Estimated by a model fitted to DFT

estimated r2SCAN+rVV10 predicts that ZrMo2O8(20-1) deposited on MgF2(110) has a W_sep of 1.12 J/m^2.
estimated r2SCAN+rVV10 predicts that Rh(111) deposited on PrOI(001) (remark: this method failed a lab check: work of separation) has a W_sep of 0.62 J/m^2.
estimated r2SCAN+rVV10 gives P42/mnm CrO2(100) on I4/mmm Ba2SnO4(001) (remark: this method failed a lab check: work of separation) a W_sep of 0.62 J/m^2.
estimated r2SCAN+rVV10 predicts that Rh(001) on a RuB2(210) (ruthenium diboride structure) substrate (remark: this method has passed no lab check, and failed one on pairs that react) has a W_sep of 4.45 J/m^2.
estimated r2SCAN+rVV10 predicts that Pmmn Cu3Ge(001) on Fm-3m ErAs(100) has a W_sep of 1.71 J/m^2.
estimated r2SCAN+rVV10 gives Dy(10-10) deposited on NiAl(110) a W_sep of 2.62 J/m^2.
estimated r2SCAN+rVV10 gives Cmcm Sr3Sn2O7(100) on Fm-3m Mg2Sn(111) a W_sep of 1.17 J/m^2.
estimated r2SCAN+rVV10 predicts that P63/mmc Zn(0001) on Pnnm PtGe2(010) has a W_sep of 1.48 J/m^2.
estimated r2SCAN+rVV10 predicts that Os(0001) on a V2C(111) (ζ-Fe2N structure) substrate (remark: this method has passed no lab check, and failed one on pairs that react) has a W_sep of 4.76 J/m^2.
estimated r2SCAN+rVV10 gives Y2C3(100) deposited on AgBr(100) (remark: this method failed a lab check: work of separation) a W_sep of 1.53 J/m^2.
estimated r2SCAN+rVV10 gives NbIr(100) deposited on Sr2Ru3O10(10-1) a W_sep of 5.45 J/m^2.
estimated r2SCAN+rVV10 predicts that P63/mmc Zr(10-10) on Pm-3m PdCu3(100) has a W_sep of 3.91 J/m^2.
estimated r2SCAN+rVV10 gives V3Sn(100) deposited on Nb3S4(11-20) a W_sep of 2.14 J/m^2.
estimated r2SCAN+rVV10 gives hexagonal MoTe2(0001) deposited on SbI3(0001) a W_sep of 0.22 J/m^2.
estimated r2SCAN+rVV10 predicts that TiAlN2(001) [rock salt (100)] deposited on InGaP2(001) [zincblende (100)] (remark: this method failed a lab check: work of separation) has a W_sep of 1.83 J/m^2.
estimated r2SCAN+rVV10 gives Nb(110) deposited on LaVO4(001) (remark: this method failed a lab check: work of separation) a W_sep of 2.18 J/m^2.